Surrogate-model predictions for materials that may not exist

When R-3m LiRhO2(10-14) on P42/nmc ZrO2(101), fit 3 is calculated with ML-r²SCAN+rVV10 with HSE06 band edges, the valence-band offset (film minus the substrate) is 1.98 eV.
When R-3m SmSI(0001) on C2/m Sc2Si2O7(110) is calculated with ML-r²SCAN+rVV10 with HSE06 band edges (remark: 4f levels left out), the valence-band offset (film minus the substrate) is 1.81 eV.
We ran ML-r²SCAN+rVV10 with HSE06 band edges on BaCu₂O₂(100) grown on RbLaO₂(0001) and found that its valence-band offset (film minus the substrate) is -1.33 eV.
We ran ML-r²SCAN+rVV10 with HSE06 band edges on KNdS₂(0001) grown on InGaP₂(100) [zincblende (110)] (remark: 4f levels left out) and found that its valence-band offset (film minus the substrate) is 1.05 eV.
When Ge₂ON₂(100) grown on HfGeO₄(112) is calculated with ML-r²SCAN+rVV10 with HSE06 band edges, the valence-band offset (film minus the substrate) is 0.64 eV.
When CaSO₄(100) grown on MgCl₂(0001) is calculated with ML-r²SCAN+rVV10 with HSE06 band edges, the valence-band offset (film minus the substrate) is 0.24 eV.
When SrO(100) grown on RbN₃(001) is calculated with ML-r²SCAN+rVV10 with HSE06 band edges, the valence-band offset (film minus the substrate) is 1.49 eV.
When TeO₂(101) grown on BaF₂(110), fit 2 is calculated with ML-r²SCAN+rVV10 with HSE06 band edges, the valence-band offset (film minus the substrate) is 2.04 eV.